ML estimates for materials that may not exist

| Crystal | Space group | Case | Functional | Remark | Result |
|---|---|---|---|---|---|
| Mg2SiO4 | Pnma | - | ML-DFT-HSE06 | - | low-frequency dielectric constant 7.1 |
| P4$_2$/mnm MgF$_2$ (110) covered by Im-3m Nb (110) | - | - | ML-r²SCAN+rVV10 with HSE06 band edges | this method failed a lab check | n-type SBH 2.50 eV |
| Cr$_2$CoB$_2$(100) surface | No. 127 | - | ML-DFT-r2SCAN | - | WF 4.49 eV |
| P2$_1$/c Co$_2$Al$_9$ (001)/P-6m2 WC (10-10) | - | - | ML-r²SCAN+rVV10 | this method failed a lab check | work per unit area to separate the interface into two free surfaces 3.90 J m⁻² |
| Fe$_4$MoSO$_6$ | No. 12 | - | ML-r²SCAN+U+rVV10 | - | elastic shear modulus 34.2 GPa |
| Rh$_2$PTe$_3$ | No. 164 | - | ML-DFT-r2SCAN | - | predicted E$_{gap}$ 0.00 eV |
| Ga$_{0.25}$Al$_{0.75}$As/Si, pseudomorphic on GaP(001) | - | - | ML-HSE06 + SOC | this method failed a lab check | barrier height for holes going from Al$_{0.75}$Ga$_{0.25}$As to Si 0.06 eV |
| stack with a mixed oxide of strontium (75%) and mercury (25%) between amorphous SiO$_2$ and amorphous HfO$_2$ | - | - | ML-DFT-r2SCAN | a learned potential made the glass; this method failed a lab check; the HfO2 is largely crystalline | Vth change -1.199 V |
| Rh | P63/mmc | dilute Sb solute | ML-DFT-r2SCAN | - | ΔH$_{sol}$ (elemental solute reference) -0.45 eV |
| amorphous Se$_{0.74}$S$_{0.22}$As$_{0.04}$ | - | - | ML-r²SCAN with HSE06's shift | a learned potential made the glass; this method failed a lab check | predicted Tauc bandgap E$_g$ 1.60 eV |
| BeSnAsP | No. 9 | - | ML-r²SCAN+rVV10 | - | K$_0$ 76 GPa |
| Li$_{13}$Cu$_4$MgAl$_{15}$Se$_7$S$_{25}$ | No. 1 | - | ML-DFT-HSE06 | - | predicted E$_{gap}$ 3.84 eV |